- ScRu2Ge(211) [Fm-3m, No. 225]: ML-DFT (r2SCAN) γ_surf 2.06 J m⁻²
- Y2GeSe5 [C2/c], (11-1) surface: ML-r2SCAN+rVV10 γ_surf 0.52 J m⁻²
- Sc4FeAg3(103) [P4/mmm, No. 123]: ML-DFT (r2SCAN) γ_surf 1.30 J m⁻²
- GdB4Ge4As2(103) [I-42m, No. 121]: ML-DFT (r2SCAN) γ_surf 1.08 J m⁻²
- ZrSc3N4(100) [Pm-3m, No. 221]: ML-DFT (r2SCAN) γ_surf 1.48 J m⁻²
- Hf6Ta2V3Ge4 [Ibam], (110) surface: ML-DFT (r2SCAN) γ_surf 2.11 J m⁻²
- Sr2PdSb2(010) [C2/m, No. 12]: ML-r2SCAN+rVV10 γ_surf 0.87 J m⁻²
- In4SeS5(100) [Imma, No. 74]: ML-DFT (r2SCAN) γ_surf 0.33 J m⁻²
- Ti5Rh3(310) [P4/mmm, No. 123]: ML-DFT (r2SCAN) γ_surf 2.24 J m⁻²
- Nb4Ir4BiSb3(100) [P-43m, No. 215]: ML-DFT (r2SCAN) γ_surf 2.08 J m⁻²
- Na2Th2Se5(011) [Cmc21, No. 36]: ML-r2SCAN+rVV10 γ_surf 0.56 J m⁻²
- CaGe2C6(001) [Cmmm, No. 65]: ML-r2SCAN+rVV10 γ_surf 0.50 J m⁻²
- BiMg2O2(AsO4) [Cmcm], (110) surface: ML-DFT (r2SCAN) γ_surf 0.92 J m⁻²
- CuAl3(211) [P-4m2, No. 115]: ML-DFT (r2SCAN) γ_surf 1.05 J m⁻²
- CoCrTe6(10-11) [R-3, No. 148]: ML-DFT (r2SCAN) γ_surf 0.32 J m⁻²
- FeSi8Ir3(10-10) [P6/mmm, No. 191]: ML-DFT (r2SCAN) γ_surf 1.36 J m⁻²
- Bi2Sn2O7 (bismuth tin oxide) [P21/m, No. 11], (011)-oriented surface: ML-r2SCAN+rVV10 γ_surf 0.98 J m⁻²
- LiY3GeS7(10-10) [P63, No. 173]: ML-r2SCAN+rVV10 γ_surf 0.81 J m⁻²
- FeNi7(100) [Im-3m, No. 229]: ML-DFT (r2SCAN) γ_surf 2.60 J m⁻²
- BaYNiO4(111) [P21/c, No. 14]: ML-DFT (r2SCAN) γ_surf 1.05 J m⁻²
- TiIn2Sn(100) [P4/mmm, No. 123]: ML-DFT (r2SCAN) γ_surf 0.59 J m⁻²
- Rh2WO7(10-1) [Pc, No. 7]: ML-DFT (r2SCAN) γ_surf 1.11 J m⁻²
- V3CAs(130) [Cmcm, No. 63]: ML-r2SCAN+rVV10 γ_surf 1.52 J m⁻²
- PSi2 [Cmce], (110) surface: ML-DFT (r2SCAN) γ_surf 0.84 J m⁻²